Machine-learning estimates, not calculations

{"compound": "InSbS3(001) covered by copper dialuminide (101)", "method": "ML-r2SCAN+rVV10", "remark": "this method failed a lab check: work of separation", "work per unit area to separate the interface into two free surfaces [J/m2]": 0.84}
{"compound": "dititanium oxide (0001) covered by Co2Al9(001)", "method": "ML-r2SCAN+rVV10", "work per unit area to separate the interface into two free surfaces [J/m2]": 4.18}
{"compound": "zirconium(10-10) covered by tantalum triselenide (10-1)", "method": "ML-r2SCAN+rVV10", "work per unit area to separate the interface into two free surfaces [J/m2]": 2.45}
{"compound": "Pm-3m Ti3AlC(100) on I-4 Cu2ZnGeTe4(001)", "method": "ML-r2SCAN+rVV10", "remark": "this method failed a lab check: work of separation", "work per unit area to separate the interface into two free surfaces [J/m2]": 2.4}
{"compound": "strontium stannate (001) covered by nickel(001)", "method": "ML-r2SCAN+rVV10", "remark": "this method failed a lab check: a work of adhesion's change between two substrates", "reversible work per unit area to separate the interface into two free surfaces [J/m2]": 2.3}
{"compound": "rubidium auride (110) covered by Nb5Ge3(110)", "method": "ML-r2SCAN+rVV10", "remark": "this method failed a lab check: work of separation", "work per unit area to separate the interface into two free surfaces [J/m2]": 1.4}
{"compound": "Pnma SrRuO3(010) on P4/nmm Ba2OTe(001)", "method": "ML-r2SCAN+rVV10", "remark": "this method failed a lab check: work of separation", "work per unit area to separate the interface into two free surfaces [J/m2]": 0.88}
{"compound": "aluminum fluoride (11-20) covered by YPt3(110)", "method": "ML-r2SCAN+rVV10", "remark": "this method failed a lab check: work of separation", "work per unit area to separate the interface into two free surfaces [J/m2]": 1.09}